Formula; Functional; Remark; Young's modulus [GPa]
a-AlHfSiOx (Al:Hf:Si = 36:33:31); ML-r2SCAN+rVV10; a learned potential made the glass; 114
amorphous Ge32Sn15Sb15Te38; ML-r2SCAN+rVV10; a learned potential made the glass; 32.4
a-Si-B-O-N (cation ratio Si:B = 89:11, N/(N+O) = 0.25); ML-r2SCAN+rVV10; a learned potential made the glass; 96
a-HfNbZnOx (Hf:Nb:Zn = 50:31:19); ML-r2SCAN+rVV10; a learned potential made the glass; 115
a-BSrOx (B:Sr = 68:32); ML-r2SCAN+rVV10; a learned potential made the glass; 51.1
a-HfAlSrBaOx (Hf:Al:Sr:Ba = 40:30:17:13); ML-r2SCAN+rVV10; a learned potential made the glass; 94
a-Zr–Ti–Te (45 at.% Zr, 36 at.% Ti and 19 at.% Te); ML-r²SCAN; "a learned potential made the glass; the modulus is about 15% above a fully relaxed glass's"; 78
a-ZnInSiOx (Zn:In:Si = 42:32:26); ML-r2SCAN+rVV10; a learned potential made the glass; 90